Estimated by a model fitted to DFT

compound & symmetry & case & method & complex binding energy for (N_i-Ni_i)⁰ from N_i⁻ + Ni_i⁺ (positive if bound) [eV] \\
\hline
monoclinic HfO2 & P21/c & interstitial N next to interstitial Ni & ML-DFT-HSE06 & 0.97 \\